Properties predicted by machine learning for materials that may not exist (not simulated directly).

Calculations on Rh3Zn5 (space group No. 139) with ML-PBEsol + spin-orbit coupling yield an electrical resistivity at 300 K of 8.6 μΩ-cm. Calculations on YMn6Ir3W10 (space group No. 123) with ML-DFT (PBEsol) yield an electrical resistivity at 300 K of 58 μΩ-cm. Calculations on IrPd (space group No. 63) with ML-DFT (PBEsol) yield an electrical resistivity at 300 K of 15.9 μΩ-cm. With ML-DFT (PBEsol), we obtain for Fe3Rh20B6 (space group No. 225) an electrical resistivity at 300 K of 40.6 μΩ-cm. Calculations on TaMoPt6 (space group No. 25) with ML-PBEsol + spin-orbit coupling yield an electrical resistivity at 300 K of 42.4 μΩ-cm. Calculations on Ca3Ge3AsAu4 (space group R3m) with ML-PBEsol + spin-orbit coupling yield an electrical resistivity at 300 K of 65 μΩ-cm. With ML-DFT (r2SCAN), we obtain for Y2Sn2Au3 (space group No. 225) an electrical resistivity at 300 K of 39.2 μΩ-cm. With ML-PBEsol + spin-orbit coupling, we obtain for YAl12Ga17Ni2 (space group C2/c) an electrical resistivity at 300 K of 29.5 μΩ-cm. With ML-DFT (r2SCAN), we obtain for Cu3PTe4 (space group No. 31) an electrical resistivity at 300 K of 71 μΩ-cm. Calculations on NbPt2 (space group No. 136) with ML-PBEsol + spin-orbit coupling yield an electrical resistivity at 300 K of 20.0 μΩ-cm. Calculations on MgC6 (space group No. 191) with ML-DFT (r2SCAN) yield an electrical resistivity at 300 K of 10.1 μΩ-cm. Calculations on Ni3Ru4 (space group No. 166) with ML-PBEsol + spin-orbit coupling yield an electrical resistivity at 300 K of 17.6 μΩ-cm.